Approximate values: calculated results with some random noise added.

The approximate DFT-HSE06 functional places the binding energy of the complex (neutral defects, positive = bound) for the aluminum-nitrogen pair (AlSi–NO) in alpha-quartz O2Si (P3_221, #154) at 1.3 eV.
If you need the work of adhesion W_adh for rigid separation for monolayer PtSe2 on Pb(111), approximate r2SCAN+rVV10 gives 1.1 J/m².
If you need the ΦBn for ScNiSi deposited on InGaAs2(001) (remark: this method failed its lab check), approximate r2SCAN with HSE06 band edges gives about -0.6 eV.
Applied to selenium substituted for germanium or silicon at the interface of Ge grown on Si(110) (impurity sheet density 1.59×10¹⁴ cm⁻²), approximate DFT-HSE06 gives the segregation energy relative to bulk silicon as about -0.17 eV.
Approximate dielectric-dependent hybrid with spin–orbit coupling predicts the hole barrier from β-Al0.25Ga1.75O3 into β-Al0.25In0.5Ga1.25O3 for β-Al0.25Ga1.75O3/β-Al0.25In0.5Ga1.25O3 on β-Ga2O3(010) (remark: this method failed a lab check: barrier for holes) to be about -0.14 eV.
The value we adopt for the approximate DFT-r2SCAN Em (3D) of F(i) diffusion in zinc-blende AsGa (F-43m, #216, q=-1) is 0.9 eV.
For C2/m Al2O3(100) with a P4_2/mnm GeO2(100) overlayer, we find the approximate r2SCAN+rVV10 work of separation W_sep to be 0.66 J/m².
The binding energy of the complex (La(Hf)′ + S(O)^•••• -> (La(Hf)-S(O))^•••, positive = bound) for the lanthanum-sulfur pair (LaHf–SO) in monoclinic HfO2 (remark: the host may rearrange around La_Hf–S_O(+3); a level of La_Hf–S_O may be missing), according to approximate PBE0, is about 1.54 eV.
